Machine-learning estimates, not calculations

monoclinic HfO2 (space group P21/c), Mg on Hf's site next to interstitial K by ML-predicted HSE06 (remark: shallow levels aren't counted) -> (1+/1-) CTL above the VBM 1.05 eV
c-silicon, Co-Na pair ($\mathrm{Co_{i}}$–$\mathrm{Na_{i}}$) by ML-HSE06 (remark: shallow levels aren't counted) -> (1+/0) CTL above the VBM 1.02 eV
zinc-blende GaP (space group F-43m), Te on P's site next to interstitial Cl by surrogate HSE06 (remark: shallow levels aren't counted) -> (2+/0) CTL above the VBM 0.69 eV
hexagonal lanthanum oxide (space group P$\bar{3}$m1), defect pair of La-site Zn and vanadium in an interstitial position by surrogate HSE06 (remark: shallow levels aren't counted) -> acceptor ionization energy (0/1-) 4.19 eV
hafnon (hafnium silicate), Mg-N pair ($\mathrm{Mg_{Si}}$–$\mathrm{N_{O}}$) by ML-HSE06 (remark: shallow levels aren't counted) -> (2-/3-) CTL above the VBM 4.25 eV
HfZrO4 (space group Pc), Lu on Zr's site next to S on O's site, an ordered alloy by ML-predicted HSE06 (remark: shallow levels aren't counted) -> (1+/1-) CTL above the VBM 2.3 eV
C-type yttrium oxide, Be-W pair ($\mathrm{Be_{Y}}$–$\mathrm{W_{Y}}$) by ML-HSE06 (remark: shallow levels aren't counted) -> (1+/0) CTL above the VBM 3.29 eV
molybdenite (molybdenum disulfide) (space group P6$_{3}$/mmc), B-Re pair ($\mathrm{B_{Mo}}$–$\mathrm{Re_{Mo}}$) by estimated HSE06 (remark: shallow levels aren't counted) -> acceptor ionization energy (0/1-) 0.22 eV
beta-silicon nitride, Si-Sn pair ($\mathrm{Si_{N}}$–$\mathrm{Sn_{Si}}$) by ML-predicted HSE06 (remark: shallow levels aren't counted) -> (1+/1-) CTL above the VBM 2.62 eV
BN (space group F-43m), Nb on B's site next to W on B's site by ML-HSE06 (remark: shallow levels aren't counted) -> (2+/1+) CTL above the VBM 2.86 eV
zinc-blende ZnS, Mg-Ni pair ($\mathrm{Mg_{Zn}}$–$\mathrm{Ni_{i}}$) by estimated HSE06 (remark: shallow levels aren't counted) -> (2+/1+) CTL above the VBM 0.69 eV
magnesium oxide (MgO) (space group Fm$\bar{3}$m), As-Y pair ($\mathrm{As_{O}}$–$\mathrm{Y_{Mg}}$) by surrogate HSE06 (remark: shallow levels aren't counted) -> (3+/2+) CTL above the VBM 0.8 eV
wurtzite gallium nitride, Mn-Sr pair ($\mathrm{Mn_{Ga}}$–$\mathrm{Sr_{Ga}}$) by surrogate HSE06 (remark: shallow levels aren't counted) -> (1-/2-) CTL above the VBM 2.43 eV
α-quartz SiO2 (space group P3221), C on O's site next to Lu on Si's site by estimated HSE06 (remark: shallow levels aren't counted) -> acceptor ionization energy (0/1-) 4.65 eV
IGZO (InGaZnO$_{4}$) (space group P2/m), K-H pair ($\mathrm{K_{Ga}}$–$\mathrm{H_{i}}$), chemically ordered alloy by estimated HSE06 (remark: shallow levels aren't counted) -> acceptor ionization energy (0/1-) 0.95 eV
α-alumina, Na-Ni pair ($\mathrm{Na_{Al}}$–$\mathrm{Ni_{i}}$) by ML-HSE06 (remark: shallow levels aren't counted) -> (3+/2+) CTL above the VBM 0.26 eV